Q: What does ML-DFT-HSE06 give for SrTi2P4O14 (space group P1, No. 1)?
A: The high-frequency dielectric constant ε∞ is 2.82.

Q: What does ML-DFT-r2SCAN give for InPtSr2O6 (space group P2_1/c, No. 14)?
A: The shear modulus is 59 GPa.